At the ML-r2SCAN with HSE06 band edges level, a tin-on-gallium substitution in orthorhombic Ga2S3 (space group Imm2) (at the chemical potential limit most favorable to the defect) (remark: further charges may be stable) shows a defect formation energy ΔHD,q (q = +1, EF = EV) of 0.0 eV. According to ML-r2SCAN+U, rhombohedral FeHf3F15 (space group R-3c) has an average phonon frequency ⟨ω⟩ of 298 cm-1. According to ML-r2SCAN, monoclinic CsScF4 (space group C2/m) has a modulus of hydrostatic compression of 31 GPa. According to ML-r2SCAN+U, tetragonal NiNb2O6 (space group P42/mnm) has an energy separation to the next valence band of the same spin of 0.05 eV. According to ML-r2SCAN, tetragonal Nb5Ag4S2O16F9 (space group P4mm) has a vibrational Helmholtz free energy at 1000 K of -263 meV per atom. At the ML-r2SCAN level, tetragonal Sr4Pd4Si (space group P42/n) shows an interband contribution to ε2 at 3 eV of 6.5. According to ML-r2SCAN+rVV10, In7Te10 (space group R32) has a vibrational Helmholtz free energy at 600 K of -245 meV per atom. According to ML-r2SCAN+U, triclinic Mg2Zn2SiGeO8 (space group P-1) (300 K) has a heat-carrier mean free path (median) of 73 nm. At the ML-HSE06 level, the (105) surface of KBaRuH6 (space group I-4m2) (from the bulk band edges) shows an electron affinity (EA) of 1.7 eV. At the ML-r2SCAN+rVV10 level, orthorhombic YAuFTe3 (space group Cmcm) shows a T_lum (film thickness 10 nm) of 49 %. According to ML-r2SCAN shifted to the HSE06 gap with spin–orbit coupling, triclinic Ba9Lu2Sc9BiO27 (space group P1) has an Abbe number of 27. According to ML-r2SCAN with spin–orbit coupling, orthorhombic Sr5Be4Te5Se4 (space group Immm) has a conduction-band spin-splitting constant α of 0.000 eV Å.